Machine-learning estimates, not calculations

{"formula": "HoTe(100) grown on hexagonal NbN(10-10)", "xc": "ML-estimated r²SCAN+rVV10", "ideal work of separation (W_sep) [J m⁻²]": 1.66}
{"formula": "Rb2Se(110) grown on hexagonal GaN(11-20)", "xc": "ML-estimated r²SCAN+rVV10", "ideal work of separation (W_sep) [J m⁻²]": 0.7}
{"formula": "YAg(110) grown on Na(110)", "xc": "ML-estimated r²SCAN+rVV10", "ideal work of separation (W_sep) [J m⁻²]": 0.93}
{"formula": "Tl(0001) bonded to CoSi2(110)", "xc": "ML-estimated r²SCAN+rVV10", "remark": "this method has passed no lab check, and failed one on pairs that react", "separation work [J m⁻²]": 1.45}
{"formula": "LiTl(100) grown on ThGe(100)", "xc": "ML-estimated r²SCAN+rVV10", "ideal work of separation (W_sep) [J m⁻²]": 1.23}
{"formula": "Ag(111) grown on Dy2O2Te(103)", "xc": "ML-estimated r²SCAN+rVV10", "remark": "this method failed a lab check: work of separation", "ideal work of separation (W_sep) [J m⁻²]": 0.9}
{"formula": "P-6m2 WN(0001) on Im-3m Na(100)", "xc": "ML-estimated r²SCAN+rVV10", "ideal work of separation (W_sep) [J m⁻²]": 2.8}
{"formula": "V(110) on VSi2(11−21) (C40 structure)", "xc": "ML-estimated r²SCAN+rVV10", "remark": "this method has passed no lab check, and failed one on pairs that react", "separation work [J m⁻²]": 4.59}